Rough figures, taken from calculations and perturbed at random

monoclinic ZrO2, Cl on O's site next to Ge on Zr's site by approximate HSE06 (remark: Cl_O–Ge_Zr(+5) may not be converged; the host may rearrange around Cl_O–Ge_Zr(+5); the host may rearrange around Cl_O(+3)) => binding energy of the complex formed via Cl_O(+3) + Ge_Zr(+1) + h⁺ → Cl_O–Ge_Zr(+5) 1.03 eV
2H-WSe2, O on the Se sublattice in the first coordination shell of the O_Se substitutional defect by approximate HSE06 => binding energy for E_F pinned at the conduction band's bottom 0.55 eV
polar orthorhombic HfO2, La-on-Hf substitution immediately neighbouring substitutional Sr on the Hf site by approximate HSE06 (remark: the host may rearrange around La_Hf–Sr_Hf(0); the host may rearrange around La_Hf(+2); the host may rearrange around Sr_Hf(+2)) => binding energy (Fermi level at the host's own trapped hole's level) -1.09 eV
α-quartz SiO2, substitutional As on the Si sublattice next to interstitial O by approximate HSE06 (remark: the host may rearrange around As_Si–O_i(-3); As_Si–O_i(-3) may not be converged) => defect-pair binding energy for As_Si(-1) + O_i(-2) → As_Si–O_i(-3) -1.14 eV
HfZrO4 (Pc), F_O-Ta_Hf complex, an ordered alloy by approximate HSE06 => neutral-state association energy 0.5 eV
θ-Al2O3, Mg_Al-H_i pair by approximate HSE06 => fixed-charge binding energy for Mg_Al(-1) + H_i(+1) → Mg_Al–H_i(0) 0.82 eV
zinc-blende GaAs, In substituting for Ga as a nearest neighbour of a vacancy on the As sublattice by approximate HSE06 (remark: v_As can rearrange into a lower defect) => binding energy (positive if they attract) (In_Ga(0) + v_As(-1) → In_Ga–v_As(-1)) 0.42 eV
4H-SiC (P63mc), N_C-Si_C pair by approximate HSE06 => complex binding energy for total charge -1 0.41 eV
wurtzite GaN (P63mc), Ga_i interstitial beside B on the Ga site by approximate HSE06 => binding energy (positive if they attract) (B_Ga(0) + Ga_i(+1) + e⁻ → B_Ga–Ga_i(0)) 3.61 eV
wurtzite ZnO (P63mc), Al-on-Zn substitution next to Sn at a site normally held by Zn by approximate HSE06 => binding energy (positive if they attract) (Al_Zn(+1) + Sn_Zn(+2) → Al_Zn–Sn_Zn(+3)) -0.92 eV
bixbyite In2O3 (Ia-3), nearest-neighbour configuration of a single Sn atom replacing In and Mg at a site normally held by In by approximate HSE06 => fixed-charge binding energy for Mg_In(0) + Sn_In(+1) → Mg_In–Sn_In(+1) 0.11 eV
bulk 2H-MoS2, O at a site normally held by S immediately neighbouring a single S vacancy by approximate HSE06 => binding energy (positive if they attract) (between neutral defects) 0.16 eV
HfSiO4 (I41/amd), one H atom in an interstitial position and the V_Hf defect side by side by approximate HSE06 (remark: the host may rearrange around v_Hf–H_i(+1)) => binding energy (positive if they attract) (v_Hf(0) + H_i(+1) → v_Hf–H_i(+1)) 1.73 eV
wurtzite AlN, Be atom occupying an Al site next to substitutional Be on the Al sublattice by approximate HSE06 (remark: the host may rearrange around Be_Al–Be_Al(+1)) => equilibrium binding energy at the valence band's top 1.06 eV
InGaZnO4 (P2/m), first-neighbour pair formed by one Li atom in place of a host Zn atom and substitutional Sn on the In site, an ordered alloy by approximate HSE06 => charge-neutral pair binding energy 2.83 eV
bulk hexagonal BN, interstitial H atom and substitutional Be on the B site on neighbouring sites by approximate HSE06 => binding energy (positive if they attract) (Be_B(-1) + H_i(-1) → Be_B–H_i(-2)) -0.28 eV
beta-Ga2O3 (C2/m), Zr on the Ga site paired with a missing O atom by approximate HSE06 => pair binding energy for a Fermi level at the conduction band's bottom -0.38 eV
germanium, Ga replacing a Ge atom next to N in place of one Ge atom by approximate HSE06 => binding energy for all-neutral constituents 1.97 eV
rutile SnO2 (P42/mnm), F substituting for O next to a vacancy on the O sublattice by approximate HSE06 => binding energy when E_F lies at the conduction band's bottom 0.09 eV
bixbyite Y2O3, V_Y vacancy beside a V_O vacancy by approximate HSE06 => complex binding energy for total charge -3 -0.12 eV
CaF2 (Fm-3m), La on Ca's site next to La on Ca's site by approximate HSE06 => binding energy associated with La_Ca(0) + La_Ca(+1) → La_Ca–La_Ca(+1) 0.26 eV
zinc-blende CdTe (F-43m), Na atom occupying a Cd site paired with P on the Te site by approximate HSE06 => energy gain upon Na_Cd(-1) + P_Te(-1) → Na_Cd–P_Te(-2) -0.98 eV
rutile GeO2 (P42/mnm), V_O vacancy next to a H_i interstitial by approximate HSE06 (remark: the atom fills the vacancy) => pair binding energy (v_O(0) + H_i(+1) → v_O–H_i(+1)) 0.96 eV